Surrogate-model predictions

wurtzite GaN [P63mc], Br on the N sublattice directly beside Sr on the Ga sublattice; ML-estimated HSE06 (remark: shallow levels aren't counted); thermodynamic +2/+1 level above the valence band 0.04 eV